Surrogate-model predictions

At the ML-HSE06 level, a carbon–silicon defect pair (C_O–Si_O) in wurtzite ZnO (remark: shallow levels aren't counted) shows a charge-state transition level (3+/4+) referenced to the VBM of 0.36 eV. According to ML-HSE06, Lu on Hf's site next to a vacancy of Hf in monoclinic HfO2 [P21/c] has a binding energy of the complex for (Lu_Hf-V_Hf)′′′ formed from Lu_Hf′ + V_Hf′′ (positive if bound) of -0.02 eV. At the surrogate HSE06 level, N on C's site next to interstitial Mn in 4H-SiC [P63mc] shows a binding energy of the complex for (N_C-Mn_i)^{•••} formed from N_C^{•} + Mn_i^{••} (positive if bound) of -0.98 eV. According to ML-estimated HSE06, Hf on Ge's site next to interstitial H in zinc-blende SiGe [F-43m] (an ordered alloy) has a binding energy of the complex for (Hf_Ge-H_i)^{•} formed from Hf_Ge^{×} + H_i^{•} (positive if bound) of 0.41 eV.